ML estimates for known or invented materials.

Q: What does ML-G0W0 with spin-orbit coupling give for PdOS (P212121)?
A: The predicted band gap is 1.05 eV.

Task: estimate the ML-HSE06 result for CsCu3SeS2 (P42/mmc).
Answer: predicted band gap 0.00 eV

Task: estimate the ML model of an optimally tuned hybrid with spin-orbit coupling result for Zn9Tl2N8 (P42/n).
Answer: predicted band gap 0.58 eV

Q: What does ML-HSE06 give for Mg3SnO4 (P21/c)?
A: The predicted band gap is 2.33 eV.

Q: What does ML-HSE06 give for RaV(PBa4)2 (C2/m)?
A: The predicted band gap is 0.00 eV.

Task: estimate the ML-HSE06 result for Ca3Er4O9 (P-1) (remark: 4f levels left out).
Answer: predicted band gap 5.47 eV

Task: estimate the ML-HSE06 result for Mg4B4SeN6 (Cm).
Answer: predicted band gap 3.63 eV

Q: What does ML-HSE06 give for LaY3Cr4O12 (Pm)?
A: The predicted band gap is 4.46 eV.

Q: What does ML-HSE06 give for Na8Sr4Np7PaO28 (Pmc21)?
A: The predicted band gap is 2.70 eV.

Q: What does ML-HSE06 give for Rb2InAlSe4 (I-4)?
A: The predicted band gap is 2.95 eV.

Q: What does ML-HSE06 give for NaLi4Al2Cr2Te9 (I-42m)?
A: The predicted band gap is 0.00 eV.

Q: What does ML-HSE06 give for CuSbS3 (C2/m)?
A: The predicted band gap is 0.47 eV.

Task: estimate the ML-DD-RSH-CAM with spin-orbit coupling result for YTaON2 (P-1).
Answer: predicted band gap 2.91 eV

Q: What does ML-GW (G₀W₀@r2SCAN) give for Na2Ca2(TiO3)3 (Amm2)?
A: The predicted band gap is 4.08 eV.

Q: What does ML-HSE06 give for CrRh2 (Pnma)?
A: The predicted band gap is 0.00 eV.

Task: estimate the ML-HSE06 result for CsPbF4 (C2/c).
Answer: predicted band gap 2.53 eV

Task: estimate the ML-HSEsol result for Ac2FeAlO6 (P4/nbm).
Answer: predicted band gap 3.64 eV

Task: estimate the ML-HSE06 result for CoGa15Bi8Os8 (C2).
Answer: predicted band gap 0.11 eV

Q: What does ML-HSE06 give for SrCa7Mn6Sc2O23 (Cmc21)?
A: The predicted band gap is 2.55 eV.

Task: estimate the ML-HSE06 result for Sr3SnSeS3 (C2/c).
Answer: predicted band gap 2.03 eV

Task: estimate the ML-HSE06 result for BaBiCuTe3 (P21/m).
Answer: predicted band gap 1.23 eV

Task: estimate the ML-HSE06 result for Rb3Li4TlO4 (Cmce).
Answer: predicted band gap 3.11 eV

Task: estimate the ML-HSE06 result for Mg15TiSi16O48 (Cm).
Answer: predicted band gap 2.70 eV

Task: estimate the ML-DD-RSH-CAM with spin-orbit coupling result for C10H7Br5O (P-1).
Answer: predicted band gap 5.59 eV